About these data: all values are estimated by a machine-learned model of the named method and are neither calculated nor measured. Some random noise has been added.

Going by surrogate HSE06, the binding energy (positive if they attract) (between neutral defects) for interstitial Cu neighboring interstitial Al (Cu_i–Al_i) in zinc-blende InP should be 0.4 eV.
The minimum segregation energy (interface minus semiconductor interior, at the most favourable site) that surrogate r2SCAN assigns to the Ni_i defect located at the SiGe(110)/titanium (hcp) boundary (remark: an idealized interface) is -1.96 eV.
Surrogate r2SCAN puts the interface segregation energy (referenced to the dopant inside the semiconductor, negative if the best interface site attracts it) for one nickel atom in an interstitial position at the a-Zn₀.₇Zr₀.₃O₁.₃/silicon(100) interface (remark: an idealized interface; a learned potential made the glass) at 0.0 eV.
Note that the surrogate r2SCAN energy of segregation (dopant at the optimal interface site minus dopant in the semiconductor) for a single cobalt interstitial at the plane of contact between hafnium disilicide and SiGe(100) (remark: an idealized interface) is about -2.5 eV.
Our surrogate HSE06 estimate of the pairing energy (neutral defects, positive if bound) for the oxygen–bismuth complex (O$_{i}$–Bi$_{La}$) in rhombohedral perovskite LaAlO$_3$ is 2.6 eV.
In the surrogate HSE06 description of a complex of a Ta interstitial and a Co interstitial in zincblende SiGe (an ordered alloy), the pair binding energy for neutral pair from neutral constituents (energy cost of separating the pair) is 0.92 eV.
Modelling Si on O's site next to interstitial O in InGaZnO4 (P2/m, an ordered alloy) with surrogate HSE06, one finds that the Eb for neutral pair from neutral constituents (positive if bound) is 4.7 eV.
The surrogate r2SCAN+rVV10 value of the work of separation for the bismuth(0001)/Ti-ended titanium diboride (0001) (aluminium diboride structure) junction incorporating nitrogen at a dose of 3.2e14 cm^-2 (remark: this method has passed no lab check, and failed one on pairs that react) is about 1.56 J m⁻².
The entry for the Li–Co complex (Li$_{Si}$–Co$_{i}$) in diamond cubic silicon records the surrogate HSE06 pairing energy for neutral pair from neutral constituents (positive = bound) as about 2.9 eV.
The surrogate r2SCAN number for the best-site segregation energy (interface minus semiconductor interior) of carbon at an interstitial site at the interface of cobalt on germanium(110) (remark: an idealized interface) is -3.99 eV.
When lithium metasilicate (100) (lithium metasilicate structure) covered first with chlorine at 0.20 monolayer coverage and then with iridium(001) (remark: this method failed a lab check: a work of adhesion's change between two substrates) is treated with surrogate r2SCAN+rVV10, the relaxed work of adhesion is about 0.29 J m⁻².
In the case of the Mo_i defect at the interface that silicon(111) forms with hafnium nitride (remark: an idealized interface), the segregation energy (dopant energy at the best interface site minus that inside the semiconductor) from surrogate r2SCAN is -0.9 eV.
Our surrogate HSE06 estimate of the interstitial trapping energy (energy before capture minus energy after, neutral charge states throughout) for a monovacancy with three S substituted in its first shell in diamond cubic Si (Fd-3m) after capturing molybdenum at an interstitial site is 1.51 eV.
Modelling molybdenum dioxide (010) (tugarinovite structure) coated with niobium(110), with carbon at an areal density of 2.5 nm^-2 at the boundary (remark: not checked against measurements) with surrogate r2SCAN, one finds that the work of separation is 2.2 J m⁻².
